| compound | symmetry | theory | modulus of rigidity [GPa] |
|---|---|---|---|
| BeNi3 | P6_3/mmc | ML-r²SCAN | 83 |